# Approximate values from a learned model (not first-principles results)

Calculations on orthorhombic Fe₃Al₂Si₄ (001)/chalcopyrite CuAlTe₂ (110) with ML-r2SCAN+rVV10 with HSE06 band edges (remark: this method failed a lab check) yield a φ_Bn of 1.42 eV. Calculations on D03 LaMg₃ (110)/antifluorite Li₂O (111) with ML-r2SCAN+rVV10 with HSE06 band edges (remark: this method failed a lab check) yield a φ_Bn of 3.52 eV. With ML-r2SCAN+rVV10 with HSE06 band edges, we obtain for fcc Co (100)/tetragonal AlInP₂ (100) [zincblende (110)] (remark: this method failed a lab check) a φ_Bn of 0.97 eV. Calculations on trigonal Ti₆O (0001)/zinc-blende ZnTe (110), fit 3 with ML-r2SCAN+rVV10 with HSE06 band edges (remark: this method failed a lab check) yield a φ_Bn of 0.61 eV. Calculations on Fm-3m Au(111) on P63/mmc K3P(10-10) with ML-r2SCAN+rVV10 with HSE06 band edges (remark: this method failed a lab check) yield a φ_Bn of 0.45 eV. With ML-r2SCAN+rVV10 with HSE06 band edges, we obtain for α-W (100)/orthorhombic Li₂PdO₂ (001) (remark: this method failed a lab check) a φ_Bn of 1.07 eV. With ML-r2SCAN+rVV10 with HSE06 band edges, we obtain for fcc Pt (111)/rhombohedral Ba₃W₂O₉ (112̄3) (remark: this method failed a lab check) a φ_Bn of 2.08 eV. Calculations on hexagonal Ti (101̄1)/orthorhombic V₂MoO₈ (010) with ML-r2SCAN+rVV10 with HSE06 band edges (remark: this method failed a lab check) yield a φ_Bn of -0.24 eV. Calculations on orthorhombic FeAl₃Si₂ (001)/tetragonal Sr₂ZnN₂ (001) with ML-r2SCAN+rVV10 with HSE06 band edges (remark: this method failed a lab check) yield a φ_Bn of 0.25 eV. With ML-r2SCAN+rVV10 with HSE06 band edges, we obtain for cubic YZn (110)/cubic ZnSe (110) (remark: this method failed a lab check) a φ_Bn of 0.41 eV. Calculations on hcp Os (0001)/cubic MgAl₂O₄ (100) with ML-r2SCAN+rVV10 with HSE06 band edges (remark: this method failed a lab check) yield a φ_Bn of 3.17 eV. With ML-r2SCAN+rVV10 with HSE06 band edges, we obtain for P63/mmc Co(10-10) on F-43m InAs(110) (remark: this method failed a lab check) a φ_Bn of -0.44 eV. With ML-r2SCAN+rVV10 with HSE06 band edges, we obtain for cubic NbN (100)/cubic CdS (100) (remark: this method failed a lab check) a φ_Bn of -0.07 eV. With ML-r2SCAN+rVV10 with HSE06 band edges, we obtain for monoclinic NbTe₂ (201̄)/trigonal GaAsO₄ (011̄2) (remark: this method failed a lab check) a φ_Bn of 1.11 eV. Calculations on fcc Pt (110)/tetragonal BPO₄ (100) with ML-r2SCAN+rVV10 with HSE06 band edges (remark: this method failed a lab check) yield a φ_Bn of 3.06 eV. Calculations on hexagonal Ru₂B₃ (101̄0)/orthorhombic AgCu₂PS₄ (110), fit 4 with ML-r2SCAN+rVV10 with HSE06 band edges (remark: this method failed a lab check) yield a φ_Bn of 1.60 eV. Calculations on fcc Au (111)/orthorhombic BiF₃ (010) with ML-r2SCAN+rVV10 with HSE06 band edges (remark: this method failed a lab check) yield a φ_Bn of 1.67 eV. Calculations on tetragonal Ta₅Si₃ (110)/rhombohedral GeSb₂Te₄ (0001) with ML-r2SCAN+rVV10 with HSE06 band edges (remark: this method failed a lab check) yield a φ_Bn of 0.06 eV. Calculations on hexagonal NiSb (101̄0)/orthorhombic PdF₄ (010) with ML-r2SCAN+rVV10 with HSE06 band edges (remark: this method failed a lab check) yield a φ_Bn of 0.82 eV. With ML-r2SCAN+rVV10 with HSE06 band edges, we obtain for Td-WTe₂ (001)/rock-salt NiO (100) (remark: this method failed a lab check) a φ_Bn of 3.16 eV. With ML-r2SCAN+rVV10 with HSE06 band edges, we obtain for tetragonal ZrSiS (001)/cubic Ba₂MgWO₆ (100) (remark: this method failed a lab check) a φ_Bn of 1.93 eV. With ML-r2SCAN+rVV10 with HSE06 band edges, we obtain for cubic TaC (100)/tetragonal WO₃ (001) (remark: this method failed a lab check) a φ_Bn of -0.69 eV. With ML-r2SCAN+rVV10 with HSE06 band edges, we obtain for orthorhombic PtGe (001)/orthorhombic MgTe₂O₅ (110) (remark: this method failed a lab check) a φ_Bn of 1.56 eV. Calculations on antiperovskite Ti₃InN (100)/hexagonal ZnO (0001)B, fit 2 with ML-r2SCAN+rVV10 with HSE06 band edges (remark: this method failed a lab check) yield a φ_Bn of -0.08 eV.